None of the values below was calculated or measured; each is a machine-learned estimate of what the named method would yield. Some random noise has been added.

In ML-predicted HSE, the total binding energy (fully separated minus clustered, neutral charge states throughout) associated with a dopant-vacancy complex of composition BAlV in α-germanium is 0.9 eV.
Density functional theory with ML-predicted r²SCAN puts the segregation energy (minimum dopant energy over interface sites minus its energy within the semiconductor) for the Ti interstitial at the interface between Pb (fcc) and Si (111) (remark: an idealized interface) at -1.1 eV.
For a system consisting of interstitial Ti next to interstitial vanadium in rutile GeO2 (P42/mnm), the ML-predicted HSE binding energy (positive if they attract) (between neutral defects) is about 0.46 eV.
For Co on Si's site next to P on Ge's site in zinc-blende SiGe (F-43m, an ordered alloy), the E$_{bind}$ (neutral defects, > 0 is attractive) expected from ML-predicted HSE is 1.90 eV.
[ML-predicted r2SCAN+rVV10] The relaxed work of adhesion for RuAl (110) on Mg-terminated KMgF3 (001) with S at a coverage of 0.44 ML trapped beneath the film (remark: this method failed a lab check: a work of adhesion's change between two substrates) is 0.4 J m⁻².
Our ML-predicted r²SCAN estimate of the interface segregation energy (referenced to the dopant inside the semiconductor, negative if the best interface site attracts it) for H at an interstitial site at the junction of Er5Si3 and Ge (111) (remark: an idealized interface) is about -2.4 eV.
For the binding energy Eb (neutral defects, isolated defects minus complex) of Pdᵢ-Wᵢ in diamond-cubic Ge (Fd3̄m, #227), ML-predicted HSE yields about 1.0 eV.
This section concerns the S_O-Mn_Sc associate in cubic scandia (No. 206), whose pairing energy for neutral pair from neutral constituents (positive if bound) in ML-predicted HSE is about 1.2 eV.
Our ML-predicted HSE estimate of the neutral-state binding energy for single-layer MoTe2 with Co on the Te sublattice sitting right next to the B adatom is 1.5 eV.
The ML-predicted r²SCAN functional places the solute segregation energy (energy with the dopant at its preferred interface site less that with it in the semiconductor) for Ta at an interstitial site at an interface site in the Os/Si (111) stack (remark: an idealized interface) at about -2.9 eV.
For the Co (0001)-on-La2O3 (0001) interface carrying N at a dose of 1.2e15 cm^-2 (remark: not checked against measurements), the work of adhesion (energy per area to part the interface into relaxed surfaces, leaving the impurity where the energy is lower) expected from ML-predicted r²SCAN is 0.8 J m⁻².
For Sb on Sc's site next to interstitial Au in cubic Sc2O3 (Ia-3), we find the ML-predicted HSE pair binding energy (neutral pair from neutral constituents, energy cost of separating the pair) to be about 3.65 eV.
At the ML-predicted HSE level, the binding energy of the complex (> 0 is attractive) for neutral defects for a pair made of Ti replacing In and a Ti interstitial defect (Ti_In–Ti_i) in bixbyite indium oxide (Ia-3, #206) is -0.3 eV.
Within the ML-predicted HSE approximation, the complex binding energy (neutral pair from neutral constituents, positive if bound) for a vacancy of Cd next to Ca on Cd's site in zinc-blende CdTe (F-43m) takes the value 0.4 eV.
The sequential binding energy (energy with which the preformed neutral cluster holds one further neutral interstitial) obtained with ML-predicted HSE for the defect in diamond-cubic Ge (Fd-3m, #227) made by adding an interstitial Ta atom to the Bi3V complex is 1.44 eV.
